Q: What does ML-r2SCAN+rVV10 give for MnGeO4 (space group Pbcn) (remark: without LO-TO splitting)?
A: The highest phonon wavenumber at q = 0 (without LO–TO splitting) is 823 cm^-1.

Task: estimate the ML-r²SCAN result for crystalline Ti3Pt/a-ZrO2, with 7 O/nm² at the interface (remark: a learned potential made the glass).
Answer: unrelaxed work of separation 4.05 J/m2

Q: What does ML-r²SCAN give for the (211) facet of LaVTi4 (space group Pbam)?
A: The specific surface energy is 1.47 J/m2.

Task: estimate the ML-r²SCAN result for InTiO4 (space group I41/a).
Answer: valence-band hole effective mass 3.3 m_e